Estimates for ideal, clean interfaces

{"formula": "cubic Ca3BiN(110) on top of orthorhombic Ca3AsN(100)", "xc": "ML-estimated r2SCAN+rVV10", "work of separation [J/m²]": 2.1}
{"formula": "rhombohedral Zr3O(0001) on top of cubic Ta(110)", "xc": "ML-estimated r2SCAN+rVV10", "work of separation [J/m²]": 4.6}
{"formula": "tetragonal ZnSnAs2(110) on top of cubic K2SnCl6(100)", "xc": "ML-estimated r2SCAN+rVV10", "work of separation [J/m²]": 0.2}
{"formula": "cubic NbFeSb(100) on top of rhombohedral KYS2(10-14)", "xc": "ML-estimated r2SCAN+rVV10", "work of separation [J/m²]": 1.5}
{"formula": "tetragonal CoPt(001) on top of hexagonal NbSi2(0001)", "xc": "ML-estimated r2SCAN+rVV10", "work of separation [J/m²]": 4.6}
{"formula": "trigonal BaMg2Bi2(0001) on top of orthorhombic V2MoO8(010)", "xc": "ML-estimated r2SCAN+rVV10", "work of separation [J/m²]": 1.7}
{"formula": "cubic BaF2(111) on top of rhombohedral TlErS2(0001)", "xc": "ML-estimated r2SCAN+rVV10", "work of separation [J/m²]": 0.2}
{"formula": "hexagonal Cd(0001) on top of orthorhombic Cu2GeTe3(010)", "xc": "ML-estimated r2SCAN+rVV10", "work of separation [J/m²]": 0.5}
{"formula": "trigonal Li2ZrF6(10-10) on top of tetragonal AuBr(001)", "xc": "ML-estimated r2SCAN+rVV10", "work of separation [J/m²]": 0.2}
{"formula": "cubic Lu2Sn2O7(110) on top of cubic Rb2PbCl6(110)", "xc": "ML-estimated r2SCAN+rVV10", "work of separation [J/m²]": 0.4}
{"formula": "orthorhombic RuB2(110) on top of orthorhombic Cr3C(011)", "xc": "ML-estimated r2SCAN+rVV10", "work of separation [J/m²]": 5.1}
{"formula": "I4/m Ti5Se4(100) on P-4m2 AlInAs2(100) [zincblende (110)]", "xc": "ML-estimated r2SCAN+rVV10", "remark": "this method failed a lab check: work of separation", "work of separation [J/m²]": 0.5}
{"formula": "orthorhombic CaTiO3(001) on top of orthorhombic ZnAs(010)", "xc": "ML-estimated r2SCAN+rVV10", "work of separation [J/m²]": 0.7}
{"formula": "monoclinic TaSe3(001) on top of cubic Pb(110)", "xc": "ML-estimated r2SCAN+rVV10", "work of separation [J/m²]": 0.7}
{"formula": "interface between Pt3Sn(111) and ZrN(110)", "xc": "ML-estimated r2SCAN+rVV10", "remark": "this method has passed no lab check, and failed one on pairs that react", "work of separation [J/m²]": 3.4}
{"formula": "tetragonal ZrSiSe(001) on top of cubic Co2FeAl(100)", "xc": "ML-estimated r2SCAN+rVV10", "work of separation [J/m²]": 1.8}
{"formula": "monoclinic NbTe2(10-1) on top of tetragonal SrGa4(103)", "xc": "ML-estimated r2SCAN+rVV10", "work of separation [J/m²]": 0.6}
{"formula": "monoclinic TaS3(10-2) on top of rhombohedral NaTlO2(10-14)", "xc": "ML-estimated r2SCAN+rVV10", "remark": "this method failed a lab check: work of separation", "work of separation [J/m²]": 0.3}
{"formula": "cubic Mo3Ge(111) on top of cubic V(110)", "xc": "ML-estimated r2SCAN+rVV10", "work of separation [J/m²]": 4.8}
{"formula": "Pm-3m TmIn3(110) on Pm-3m TbZn(110)", "xc": "ML-estimated r2SCAN+rVV10", "work of separation [J/m²]": 2}
{"formula": "Cmc21 MoP2(111) on P63/mmc Nd(0001)", "xc": "ML-estimated r2SCAN+rVV10", "work of separation [J/m²]": 2.9}
{"formula": "cubic Co2FeGa(100) on top of tetragonal RuO2(110)", "xc": "ML-estimated r2SCAN+rVV10", "work of separation [J/m²]": 3.7}
{"formula": "interface between Cu(001) and CdF2(110)", "xc": "ML-estimated r2SCAN+rVV10", "remark": "this method failed a lab check: a work of adhesion's change between two substrates", "work of separation [J/m²]": 1.1}
{"formula": "trigonal Ta2C(01-11) on top of tetragonal Ti5Te4(110)", "xc": "ML-estimated r2SCAN+rVV10", "work of separation [J/m²]": 1.7}